A fitted model's guesses for possibly hypothetical materials (not calculations).

formula; theory; electron barrier height [eV]
TiO2-terminated BaTiO₃ (001) (cubic perovskite type)–Ca (111) interface; ML-r2SCAN+rVV10 with HSE06 band edges; -0.21
AlN (10−10) (wurtzite type)–Os (0001) interface; ML-r2SCAN+rVV10 with HSE06 band edges; 3.28
WO₃ (010) (monoclinic tungsten trioxide type)–Pb (001) interface; ML-r2SCAN+rVV10 with HSE06 band edges; 0.08
GaN (10−10) (wurtzite type)–CuAu (101) interface; ML-r2SCAN+rVV10 with HSE06 band edges; 1.58
LiCl (001) (rock salt type)–K (110) interface; ML-r2SCAN+rVV10 with HSE06 band edges; 1.73
Hf-terminated SrHfO₃ (101) (orthorhombic perovskite type)–Tl (0001) interface; ML-r2SCAN+rVV10 with HSE06 band edges; 2.36
Ti-terminated CaTiO₃ (010) (orthorhombic perovskite type)–Rh (001) interface; ML-r2SCAN+rVV10 with HSE06 band edges; 0.88
LaOCl (001) (matlockite type)–Bi (0001) interface; ML-r2SCAN+rVV10 with HSE06 band edges; 1.81
LaScO₃ (010) (orthorhombic perovskite type)–CoAl (110) interface; ML-r2SCAN+rVV10 with HSE06 band edges; 2.92
TiN(001) on Li3PO4(010) (lithiophosphate structure); ML-r2SCAN+rVV10 with HSE06 band edges; 2.70
LaScO₃ (001) (orthorhombic perovskite type)–Au (111) interface; ML-r2SCAN+rVV10 with HSE06 band edges; 3.26
ZnAl₂O₄ (001) (spinel type)–Sb (0001) interface; ML-r2SCAN+rVV10 with HSE06 band edges; 2.97